Estimated by a model fitted to DFT

Formula; Symmetry; System; Method; Remark; Result
monoclinic HfO2; P21/c; C on Hf's site next to interstitial Be; ML-predicted HSE; -; binding energy for Fermi level at the host's own trapped hole's level (> 0 is attractive) 0.6 eV
SiC; P63mc; Nb migration by the vacancy mechanism, 4H, on C's site, paired with a vacancy of C, charge 0; ML-estimated r²SCAN; -; migration barrier 4.88 eV
monoclinic ordered Hf0.5Zr0.5O2; Pc, no. 7; F-Ge pair (F_{O}–Ge_{Hf}), ordered arrangement of the alloy atoms; estimated HSE; shallow levels aren't counted; (+1/-1) thermodynamic transition level above the valence band edge 4.01 eV
θ-aluminum oxide; C2/m, no. 12; F-K pair (F_{O}–K_{i}); ML-estimated HSE; -; binding energy for F_{O}′ + K_{i}^• ⇌ (F_{O}-K_{i})^× (> 0 is attractive) 1.41 eV